According to ML-r²SCAN+U and HSE06, CaPbCu2F8 in P4/mcc has a high-frequency dielectric constant of 2.55.

According to ML-r²SCAN with HSE06 band edges, As-site Si (Si_As) in SbO(AsO4) in P212121 (under the most favorable growth conditions for the defect) (remark: further charges may be stable) has a defect formation energy E^f for a mid-gap Fermi level of 1.38 eV.

According to ML-r²SCAN+rVV10, Rb2KBi2Cl9 in P1 has a heat of formation of -1.71 eV/atom.

At the ML-RPBE level, a (1 0 2) slab of AgCu2PSe4 in I-42m shows an E_ad of N using RPBE of 1.51 eV.

At the ML-r²SCAN with HSE06 band edges level, Hf-site Nb (Nb_Hf) in calcium hafnium sulfide in Pnma (remark: further charges may be stable) shows a trap level E_t − E_v (1+/0) of 1.39 eV.

At the ML-r²SCAN+rVV10 level, RbKAsH in P3m1 shows a valence-band hole effective mass of 2.30 m0.

According to ML-r²SCAN+rVV10, a Pb(001)/Ti-terminated 211 MAX-structured Ti2SnC(0001) stack (remark: this method failed a lab check) has a W_sep of 2.67 J/m².

At the ML-DD-RSH-CAM level, Sr-site Li (Li_Sr) in Sr2Bi2O2Se3 in C2/m (remark: further charges may be stable) shows a trap level E_t − E_v (0/1-) of 0.00 eV.

At the ML-HSE06 level, Ir35Pd8W16O5 in Pma2 shows an estimated bandgap energy of 0.00 eV.

According to ML-PBE0, Zr-site Nb (Nb_Zr) in zirconium(IV) oxide in P21/c (remark: further charges may be stable) has a trap level E_t − E_v (1+/0) of 3.93 eV.

At the ML-r²SCAN+rVV10 level, amorphous Ti74Bi14Cu12 oxide (remark: a learned potential made the glass) shows a Young's modulus of 106 GPa.

According to ML-r²SCAN+rVV10, amorphous Si0.81Al0.11B0.08O1.9 (remark: a learned potential made the glass) has a mass density ρ_m of 2.21 g/cm3.

According to ML-r2SCAN, a (11-23) slab of Cs8LiCu6 in R-3 has a surface energy σ of 0.10 J/m².

At the ML-r2SCAN level, Zn3Bi3Pd5Pt in P-42m shows an incompressibility of 113 GPa.

According to an ML model of a learned potential, amorphous As0.31Sb0.24Te0.45 has a ρ_mass of 5.72 g/cm3.

According to ML-r2SCAN, Y2Ni5Pt5 in Pmmm has a bare plasma frequency ω_pl of 4.26 eV.

According to ML-r²SCAN+rVV10 with HSE06 band edges, AlN(11-20) (P63mc)/Si(100) (Fd-3m) has a VBO (AlN relative to Si) of -2.95 eV.

According to ML-r2SCAN, Zr2Al in P63/mmc has an incompressibility of 107 GPa.

According to ML-r2SCAN, the (101) surface of GeI4 in I-42m has a valence band maximum below the vacuum level of 6.56 eV.

At the ML-HSE06 level, Ba2NpTl4Ge4O13 in R-3m shows an estimated bandgap energy of 3.12 eV.

According to ML-r2SCAN, a neutral Ge vacancy defect (Vac_Ge) in Sr6Ge3N4 in Ccce (germanium-rich environment) has a formation energy E_f of 1.89 eV.

At the ML-r2SCAN level, the (10-1) surface of W6S in C2/c shows an E_vac − E_F of 4.28 eV.

According to ML-HSE06+SOC, the InP/In0.625Ga0.375P heterojunction grown on In0.9375Ga0.0625P(001) (remark: this method failed a lab check) has a VBO (InP relative to In0.625Ga0.375P) of -0.11 eV.

According to ML-r²SCAN with HSE06 band edges, a Se vacancy defect (Vac_Se) in KTl2In3Te2Se4 in I4/mcm (under the most favorable growth conditions for the defect) (remark: further charges may be stable) has a defect formation energy E^f for a mid-gap Fermi level of 1.05 eV.